Estimated by a model fitted to DFT

- I4₁md TaAs (001) deposited on P6₃/mmc NiSb (101̄0): ML-estimated r2SCAN+rVV10 work of separation 2.55 J/m²
- Immm Nb3B4(001) on P21/m Ta2Se3(10-1): ML-estimated r2SCAN+rVV10 work of separation 2.05 J/m²
- film of Na (110) on Mo-terminated Mo₃Si (110): ML-estimated r2SCAN+rVV10 (remark: this method has passed no lab check, and failed one on pairs that react) work of separation 1.42 J/m²
- P4̄m2 AlInP₂ (112) [zincblende (110)] deposited on P4₁2₁2 MgAs₄ (101): ML-estimated r2SCAN+rVV10 work of separation 1.05 J/m²
- P6₃/mcm Sc₅Ge₃ (101̄1) deposited on Pm3̄m HoRh (110): ML-estimated r2SCAN+rVV10 work of separation 2.45 J/m²
- Fm3̄m Co (110) deposited on R3̄m NaLuS₂ (0001): ML-estimated r2SCAN+rVV10 (remark: this method failed a lab check: work of separation) work of separation 0.4 J/m²
- P4/mmm CoPt (101) deposited on R3̄m RbNdSe₂ (101̄4): ML-estimated r2SCAN+rVV10 (remark: this method failed a lab check: work of separation) work of separation 1.22 J/m²
- Pnma TiSi(210) on P-62m Pt2Ge(10-10): ML-estimated r2SCAN+rVV10 work of separation 3.27 J/m²